Estimates, from a fitted model

Each compound, then its ML-estimated band gap E_g [electron volts]
Bi10Fe7Cl8O18: 1.8
Al0.45Cd0.55Sb0.5Te0.5: 1.7
Al2Zn3S6: 3.9
Ca2Ni0.2Cu0.8O3: 1.8
Cs2AgBi0.42Sb0.58Br6: 2.1
niobium iron tin oxide Nb1.9Fe0.1Sn2O7: 2.2
Zn0.97S0.95Ga0.05P0.03: 3.3
thallium potassium hafnium selenide Tl2.4K1.6Hf3Se15: 1.4